Estimates, from a fitted model

For each compound: ML-estimated band gap [electron volts]; ML-estimated mean atomic volume [Å³]; ML-estimated bulk modulus [GPa]; ML-estimated room-temperature thermal conductivity [W m⁻¹ K⁻¹]
Zr1.5Si1.5N4 | 3.48 11.6 190 9
copper nickel oxide Cu1.4Ni0.6O (Pn-3m) | 2.00 11.7 130 5.5
InH4C3O5 | 4.12 10.7 21 2.1
K0.02ScTl0.98Te2 | 0.63 31 34 0.9
strontium scandium telluride SrSc2Te4 (I4/mcm) | 1.02 31 43 1.2
thulium zinc phosphide TmZn3P3 | 0.86 19.2 76 3.8
Cr0.6La0.4SBr | 1.64 24 37 1.2
CdNd2BaSb6S14 | 1.53 25 36 0.58
KLaSiS4 | 3.86 26 27 1.2
gadolinium lanthanum tin oxide Gd0.1La1.9Sn2O7 | 4.44 13.7 190 3.5
Y3Cu0.99Au0.01SiS7 | 2.58 19.9 75 1.2
Mo3Ni2S8 | 0.58 16.1 80 4.3
Ba1.5516Pb0.1724H2.447Br | 2.60 22 27 1.2
LaBi0.1Sc0.9O3 | 4.82 13.4 160 3.3
lithium potassium fluoride Li0.05K0.95F | 10.43 18.7 32 3.9
P21/c CaAsO3F | 5.31 13.4 68 2.7
Cu3Ge0.9Sb0.1S4 | 1.50 18.4 79 3.1
BaSeF | 2.10 25 43 1.5
gallium bismuth telluride GaBi4Te8 | 0.19 33 37 0.74
Sb1.8Y0.2S3 | 1.53 24 32 0.9
P63 Ir2Mg7H6O14 | 1.31 8.9 100 4.1
La2ZrMoPdO8 | 1.24 13.5 130 2.0
Sr0.15Pb0.85Se | 0.61 29 51 0.9
vanadium copper nitride VCuN2 | 0.82 10.8 170 12
Li0.6MgSnAg1.4S4 | 2.37 23 48 0.9
aluminum manganese nitride Al0.95Mn0.05N | 5.06 10.5 210 39
Li0.92GaCu0.08S2 | 3.35 19.6 52 4.7
Ga0.5Sb1.5Se0.15 | 0.61 29 42 1.6
Li2SiMoO6 | 3.62 10.6 71 3.4
potassium titanium silver sulfide K2TiAg2S4 | 2.29 25 28 0.8
gadolinium niobium aluminum telluride GdNb4AlTe11 | 0.18 28 52 1.0
B0.4In0.6N | 2.21 11.6 170 13